formula  method  remark  Vth shift [V]
a-SiO2/a-HfO2 interface with TlO_x interlayer (Tl dose 3.6×10¹⁴ cm⁻²)  ML-r2SCAN  a learned potential made the glass; this method failed a lab check; the HfO2 is largely crystalline  -1.16
amorphous SiO2/HfO2 stack with an oxide layer whose cations are 75% barium and 25% sulfur  ML-r2SCAN  a learned potential made the glass; this method failed a lab check; the HfO2 is largely crystalline  -1.22
amorphous SiO2/HfO2 stack with an oxide layer whose cations are 75% niobium and 25% cerium  ML-r2SCAN  a learned potential made the glass; this method failed a lab check; the HfO2 is largely crystalline  -0.38
amorphous SiO2/HfO2 stack with an oxide layer whose cations are 50% cerium and 50% technetium  ML-r2SCAN  a learned potential made the glass; this method failed a lab check; the HfO2 is largely crystalline  -0.40